Surrogate-model predictions

Calculations on the (F_C–C_i) defect complex in 4H-silicon carbide with estimated HSE06 yield a pair binding energy (neutral defects, energy cost of separating the pair) of 4.99 eV.

Calculations on the (Cu_i–O_i) defect complex in monoclinic hafnia with estimated HSE06 (remark: shallow levels aren't counted) yield an E(−/0) - E_VBM of 2.96 eV.